Note: every value here is a machine-learned estimate of the named method's result; none was calculated or measured. Some random noise has been added.

Result for an interstitial B atom at the LaSi (FeB type)/SiGe(001) interface (remark: an idealized interface), ML-r2SCAN level, best-site segregation energy (interface minus semiconductor interior): -3.8 eV.
Note that the ML-HSE06 neutral binding energy (referenced to the two isolated neutral defects, positive if pairing is favoured) for the 1NN complex of a single Nb interstitial with a substitutional Sr atom in Ge (Fd-3m) is about 2.5 eV.
Note on substitutional Ba on the Mo site directly beside interstitial Al in bulk 2H-MoS2: binding energy (drop in energy from two distant neutral defects to one neutral pair) with ML-HSE06 is 2.3 eV.
Within the ML-r2SCAN+rVV10 approximation, the work of separation for the interface between TiAl(101) and NiSi2(111) (fluorite structure) containing 9.0 B atoms per square nanometre (remark: this method has passed no lab check, and failed one on pairs that react) takes the value about 2.8 J/m2.
The ML-r2SCAN prediction for the segregation energy (negative when the best interface site is more stable than a site inside the semiconductor) of N at a site normally held by Si at the interface between HfRu (relaxed from COD 1538250) and Si(110) (remark: an idealized interface) is about -2.8 eV.
Evaluating the work of separation after relaxation for the Sn(100)/C-ended tungsten carbide-type WC(0001) interface after the addition of 4.0 atoms/nm² of S (remark: this method has passed no lab check, and failed one on pairs that react) with ML-r2SCAN+rVV10 gives about 1.46 J/m².
